Surrogate-model predictions

ML-estimated HSE06 gives a nearest-neighbor pair of Ta substituting for Hf and P in place of one Hf atom in ferroelectric orthorhombic HfO2 an association energy for P_Hf(-1) + Ta_Hf(-1) → P_Hf–Ta_Hf(-2) of 0.56 eV.